Estimates for ideal, clean interfaces

[estimated r2SCAN+rVV10] P63/mmc Zn(0001) on P4/mcc NbTe4(110): work of separation W_sep = 0.5 J m-2
[estimated r2SCAN+rVV10] orthorhombic TcP3(100) with an A15 Nb3Au(100) overlayer (remark: this method failed a lab check: work of separation): work of separation W_sep = 3.7 J m-2
[estimated r2SCAN+rVV10] orthorhombic calcium orthostannate (010) with a tetragonal Mo5Ge3(101) overlayer (remark: this method failed a lab check: work of separation): work of separation W_sep = 2.3 J m-2
[estimated r2SCAN+rVV10] orthorhombic Sr3Sn2O7(100) with a tetragonal AlGaAs2(001) [zincblende (100)] overlayer: work of separation W_sep = 1.1 J m-2
[estimated r2SCAN+rVV10] Pmmn RuB2(001) on C2/m Ni3Sn4(001): work of separation W_sep = 3.2 J m-2
[estimated r2SCAN+rVV10] cubic thallium hexachloroplatinate (111) with a hexagonal molybdenum ditelluride (0001) overlayer: work of separation W_sep = 0.4 J m-2
[estimated r2SCAN+rVV10] trigonal zirconium disulfide (0001) with an orthorhombic Y3TaO7(110) overlayer: work of separation W_sep = 0.7 J m-2
[estimated r2SCAN+rVV10] tetragonal yttrium disilicide (001) with an orthorhombic Ru2Si(001) overlayer: work of separation W_sep = 4 J m-2